La2SiON2Cl2 (space group I-4, #82) by ML-r2SCAN meta-GGA => largest thickness coupling k2 1.20 %
ZnIn2Te2Se2 (space group C2) by ML-r2SCAN+rVV10 and r2SCAN => largest thickness coupling k2 0.74 %
Zn2MgSi2O7 (space group P21, #4) by ML-PBEsol+U => largest thickness coupling k2 0.96 %
In7RhSiO8 (space group F-43m, #216) by ML-r2SCAN meta-GGA => largest thickness coupling k2 1.52 %
AgPd(BiF4)F2 (space group P1) by ML-r2SCAN meta-GGA => largest thickness coupling k2 11.46 %
MoB3As5 (space group P3m1, #156) by ML-r2SCAN+rVV10 and r2SCAN => largest thickness coupling k2 0.29 %
Ba3Gd4O9 (space group R3, #146) by ML-r2SCAN and HSE06 => largest thickness coupling k2 0.51 %
Ag6NbVSe8 (space group P-4m2) by ML-r2SCAN+rVV10 and r2SCAN => largest thickness coupling k2 0.58 %
Ba2ScInTe5 (space group Cmc21, #36) by ML-r2SCAN+rVV10 and r2SCAN => largest thickness coupling k2 0.66 %
Ba10Cu3BiN6F12 (space group P21212, #18) by ML-r2SCAN meta-GGA => largest thickness coupling k2 0.08 %
Ba2LuInS5 (space group Cmc21, #36) by ML-r2SCAN+rVV10 and r2SCAN => largest thickness coupling k2 0.73 %
Bi4Ge3Te12 (space group I-43d) by ML-r2SCAN meta-GGA => largest thickness coupling k2 0.12 %
Ga2TeS2 (space group I41md, #109) by ML-r2SCAN+rVV10 and r2SCAN => largest thickness coupling k2 0.35 %
AgGaAl4Te8 (space group C2, #5) by ML-r2SCAN+rVV10 and r2SCAN => largest thickness coupling k2 0.15 %
Eu2CaSi2Se7 (space group P-421m, #113) by ML-PBEsol+U => largest thickness coupling k2 1.10 %
Ba4MgMn2MoO12 (space group R3m) by ML-r2SCAN+U and HSE06 => largest thickness coupling k2 1.12 %